Approximate values from a learned model (not simulated directly)

Compound	Symmetry	Functional	Intrinsic resistivity at 300 K [μΩ·cm]
monoclinic AgCaCoSr	C2/m	ML-r²SCAN	30.9